This document contains no calculations or measurements, only machine-learned estimates of what each named method would give. Some random noise has been added.

Property: interstitial-to-cluster binding energy; system: an extra Mo atom between lattice sites trapped by a vacancy with one B on neighbouring lattice sites in silicon (remark: all defects neutral); ML-HSE06 value: 3.66 eV.
Next is a single In vacancy and the P-on-Zn substitution side by side in InGaZnO4 (P2/m), where ML-HSE06 puts the binding energy (drop in energy from two distant neutral defects to one neutral pair) at about 5.4 eV.
Turning to an interface holding O at an areal density of 4.7 nm^-2 between Cu(111) and anti-rutile-type Ti2N(111) (remark: not checked against measurements), the ML-r2SCAN separation energy per unit area (after relaxation, impurity kept on the side that minimizes the energy) amounts to about 1.0 J/m².
For a system consisting of one Sn atom in place of a host Ge atom adjacent to an extra Pd atom between lattice sites in germanium, the ML-HSE06 defect-pair binding energy (all species neutral, positive for attraction) is 0.67 eV.
Next is the 1NN complex of the Ag_Si substitutional defect with substitutional Cd on the Si site in SiGe, ordered as zinc blende (the real alloy is random), where ML-HSE06 puts the pair binding energy (neutral charge states, negative if unbound) at about 0.01 eV.
The table lists the ML-HSE06 pair stabilization energy (energy saved by combining two neutral defects into a neutral complex) for bulk hexagonal BN with Co at an interstitial site sitting right next to Re substituting for B as about 2.5 eV.
[ML-r2SCAN] The best-site segregation energy (interface minus semiconductor interior) for the Co interstitial sitting between the amorphous Sc2O3 film and the Si3Ge(001) surface (remark: an idealized interface; a learned potential made the glass) is -0.2 eV.
The entry for BN (P63/mmc) containing Li on the B sublattice and one Be atom in place of a host B atom as nearest neighbours records the ML-HSE06 pair binding energy (energy of the isolated neutral defects minus that of the neutral pair) as 0.4 eV.
Q: What is the ML-HSE06 pair stabilization energy (energy saved by combining two neutral defects into a neutral complex) for one W atom in an interstitial position adjacent to interstitial Ag in HfO2 (Pca21)? A: 0.4 eV.
